crystal; space group; case; theory; remark; result
BrCs; Fm-3m; -; ML-HSE; -; ε_inf 2.50
melt-quenched amorphous Ge18Te28Ga54; -; -; ML-r²SCAN+D3; a learned potential made the glass; formation energy -0.22 eV per atom
Sc3Tl on amorphous ZrO2; -; -; ML-r²SCAN; "a learned potential made the glass; this method failed a lab check"; Φ_m,eff 3.60 eV
film of lead(111) on lanthanum oxyorthosilicate (−101); -; -; ML-r²SCAN+rVV10; this method failed a lab check; work of interfacial separation per unit area 0.49 J m⁻²
amorphous Zr40Ti39Ni21; -; -; ML-r²SCAN; a learned potential made the glass; formation energy -0.06 eV per atom
cubic rubidium oxide (111) on a cubic indium phosphide (111)B substrate; -; -; ML-r²SCAN+rVV10 with HSE06 band edges; -; E_v(film) - E_v(substrate) -0.29 eV
CuLiO2; Cmcm; (130) surface plane, from the bulk band edges; ML-r²SCAN; -; VBM depth below vacuum 6.06 eV
GaGe4S40V20; I-4; -; ML-HSE; -; predicted band gap 0.89 eV